Surrogate-model predictions

{"compound": "HoMg(100) on top of LiPb(11-20)", "method": "surrogate r²SCAN+rVV10", "ideal work of separation (W_sep) [J m-2]": 1.67}
{"compound": "Li3Sb(100) on top of NaBr(100)", "method": "surrogate r²SCAN+rVV10", "ideal work of separation (W_sep) [J m-2]": 0.43}
{"compound": "IrO2(110) on top of MnPt(001)", "method": "surrogate r²SCAN+rVV10", "ideal work of separation (W_sep) [J m-2]": 3.84}
{"compound": "Pnma Ru2Si(010) on Ia-3 Ho2O3(110)", "method": "surrogate r²SCAN+rVV10", "remark": "this method failed a lab check: work of separation", "ideal work of separation (W_sep) [J m-2]": 1.62}
{"compound": "SrSnO3(010) on top of BaO(100)", "method": "surrogate r²SCAN+rVV10", "ideal work of separation (W_sep) [J m-2]": 2.69}
{"compound": "I4/mmm SnF4(001) on Fm-3m NaBr(110)", "method": "surrogate r²SCAN+rVV10", "ideal work of separation (W_sep) [J m-2]": 0.31}
{"compound": "VP(10-10) on top of Pt(111)", "method": "surrogate r²SCAN+rVV10", "ideal work of separation (W_sep) [J m-2]": 3.71}
{"compound": "Cmcm BaZnOS(010) on Pm-3m SrTiO3(100)", "method": "surrogate r²SCAN+rVV10", "ideal work of separation (W_sep) [J m-2]": 0.54}